- InSiP3 in Pnma, (102) surface: ML-r2SCAN meta-GGA ionization energy 5.02 eV
- (121)-oriented AgZn<sub>2</sub>WO<sub>6</sub> surface in No. 1: ML-r2SCAN meta-GGA ionization energy 6.67 eV
- SiSeF2(010) slab in Pna21: ML-r2SCAN meta-GGA ionization energy 7.60 eV
- (010)-oriented RbAu<sub>2</sub>NbS<sub>4</sub> surface in No. 40: ML-r2SCAN+rVV10 ionization energy 4.92 eV
- (101)-oriented ThSiC<sub>2</sub> surface in No. 122: ML-r2SCAN meta-GGA ionization energy 3.10 eV
- Sr2O(GeN2) in Pnma, (100) surface: ML-r2SCAN meta-GGA ionization energy 2.71 eV
- Zn2SnO4 in Cmmm, (001) surface: ML-r2SCAN+rVV10 ionization energy 6.29 eV
- AgSbAs2Te6 in P-1, (-121) surface: ML-r2SCAN+rVV10 ionization energy 4.89 eV
- (10-10)-oriented β-NaCaAlF<sub>6</sub> surface: ML-r2SCAN meta-GGA ionization energy 8.85 eV
- (110)-oriented LiFeTe<sub>2</sub> surface in No. 122: ML-r2SCAN meta-GGA ionization energy 5.44 eV
- (010)-oriented strontium scandate surface in No. 64: ML-r2SCAN meta-GGA ionization energy 4.59 eV
- InTe in P21/c, (100) surface: ML-r2SCAN+rVV10 ionization energy 5.31 eV
- (001)-oriented Al<sub>2</sub>GeTe surface in No. 115: ML-r2SCAN meta-GGA ionization energy 5.03 eV
- (0001)-oriented Cs<sub>4</sub>TlBr<sub>6</sub> surface in No. 148: ML-r2SCAN+rVV10 ionization energy 5.06 eV
- BaSrCeHfO6 in P-1, (1-10) surface: ML-r2SCAN meta-GGA ionization energy 5.16 eV
- (110)-oriented BaZnSnSe<sub>4</sub> surface in No. 40: ML-r2SCAN meta-GGA ionization energy 6.05 eV
- (001)-oriented Sr<sub>3</sub>Sc<sub>2</sub>Ga<sub>4</sub>Si<sub>3</sub>O<sub>18</sub> surface in No. 5: ML-r2SCAN+rVV10 ionization energy 5.72 eV
- (101)-oriented Li<sub>2</sub>Pt<sub>2</sub>O<sub>3</sub> surface in No. 62: ML-r2SCAN meta-GGA ionization energy 3.99 eV
- (111)-oriented PtCOCl<sub>2</sub> surface in No. 15: ML-r2SCAN+rVV10 ionization energy 6.54 eV
- (010)-oriented boron phosphate surface in No. 57: ML-r2SCAN+rVV10 ionization energy 9.28 eV
- (11-1)-oriented PdCrF<sub>4</sub> surface in No. 14: ML-r2SCAN+U ionization energy 6.40 eV
- Sr<sub>2</sub>S(GeN<sub>2</sub>) in No. 166, (01-12) surface: ML-r2SCAN meta-GGA ionization energy 3.64 eV
- (01-12)-oriented NaScTe<sub>2</sub> surface in No. 164: ML-r2SCAN+rVV10 ionization energy 4.91 eV
- (001)-oriented Y<sub>5</sub>Ta<sub>2</sub>O<sub>12</sub> surface in No. 2: ML-r2SCAN meta-GGA ionization energy 3.03 eV